Estimates for ideal, clean interfaces

- film of SrGa4 (101) on Sn (110): surrogate r2SCAN+rVV10 work per unit area to separate the interface into two free surfaces 1.31 J/m^2
- La (111) on aluminium diboride-type MgB2 (10−11): surrogate r2SCAN+rVV10 (remark: this method has passed no lab check, and failed one on pairs that react) reversible work per unit area to separate the interface into two free surfaces 2.39 J/m^2
- film of ZnGa2O4 (111) on NaO (0001): surrogate r2SCAN+rVV10 work per unit area to separate the interface into two free surfaces 1.79 J/m^2
- NiAl (110) on C (0001) (graphite type): surrogate r2SCAN+rVV10 (remark: this method failed its lab check) reversible work per unit area to separate the interface into two free surfaces 0.27 J/m^2
- film of V3S (101) on Cr3C (010): surrogate r2SCAN+rVV10 work per unit area to separate the interface into two free surfaces 5.18 J/m^2
- P-3m1 PtSe2(0001) on F-43m GaN(110): surrogate r2SCAN+rVV10 (remark: this method failed a lab check: work of separation) work per unit area to separate the interface into two free surfaces 0.54 J/m^2
- Pd(001) on Ti-ended TiB2(0001) (aluminium diboride structure): surrogate r2SCAN+rVV10 (remark: this method has passed no lab check, and failed one on pairs that react) reversible work per unit area to separate the interface into two free surfaces 6.08 J/m^2
- film of Ti2N (110) on ZnSnO3 (11-20): surrogate r2SCAN+rVV10 (remark: this method failed a lab check: work of separation) work per unit area to separate the interface into two free surfaces 4.34 J/m^2
- TiAl(101) on PbWO4(101) (scheelite structure): surrogate r2SCAN+rVV10 (remark: this method failed a lab check: a work of adhesion's change between two substrates) reversible work per unit area to separate the interface into two free surfaces 0.93 J/m^2
- film of MgF2 (100) on SrMg2N2 (0001): surrogate r2SCAN+rVV10 work per unit area to separate the interface into two free surfaces 0.67 J/m^2
- film of TlBiTe2 (0001) on Bi2O2Te (101): surrogate r2SCAN+rVV10 work per unit area to separate the interface into two free surfaces 0.34 J/m^2
- film of MoP2 (021) on SrCuAs (0001): surrogate r2SCAN+rVV10 (remark: this method failed a lab check: work of separation) work per unit area to separate the interface into two free surfaces 1.22 J/m^2
- film of Ti2N (111) on SmRh (100): surrogate r2SCAN+rVV10 work per unit area to separate the interface into two free surfaces 4.22 J/m^2
- film of Cu (110) on Te (10-10): surrogate r2SCAN+rVV10 (remark: this method failed a lab check: work of separation) work per unit area to separate the interface into two free surfaces 1.79 J/m^2
- film of Zn (0001) on K2PtS2 (011): surrogate r2SCAN+rVV10 (remark: this method failed a lab check: work of separation) work per unit area to separate the interface into two free surfaces 0.57 J/m^2
- film of Cr3C (010) on Te2O5 (100): surrogate r2SCAN+rVV10 (remark: this method failed a lab check: work of separation) work per unit area to separate the interface into two free surfaces 4.72 J/m^2
- film of Y3Ge5 (011) on LaSF (001): surrogate r2SCAN+rVV10 (remark: this method failed a lab check: work of separation) work per unit area to separate the interface into two free surfaces 1.04 J/m^2
- film of CaZnF4 (101) on RbNdSe2 (10-14): surrogate r2SCAN+rVV10 work per unit area to separate the interface into two free surfaces 0.86 J/m^2
- film of ScSb (100) on hexagonal CdSe (10-10): surrogate r2SCAN+rVV10 (remark: this method failed a lab check: work of separation) work per unit area to separate the interface into two free surfaces 0.61 J/m^2
- P63/mmc CaIn2P2(0001) on P212121 ZnO2H2(001): surrogate r2SCAN+rVV10 work per unit area to separate the interface into two free surfaces 1.26 J/m^2
- film of NiSb (10-10) on Sb (0001): surrogate r2SCAN+rVV10 work per unit area to separate the interface into two free surfaces 0.5 J/m^2
- film of Hf2S (0001) on Nb2Se (001): surrogate r2SCAN+rVV10 work per unit area to separate the interface into two free surfaces 2.65 J/m^2
- film of Ba2ZnAs2 (010) on CdTe (110): surrogate r2SCAN+rVV10 work per unit area to separate the interface into two free surfaces 0.5 J/m^2
- film of ScB2 (11-20) on tetragonal MoO2 (100): surrogate r2SCAN+rVV10 work per unit area to separate the interface into two free surfaces 2.71 J/m^2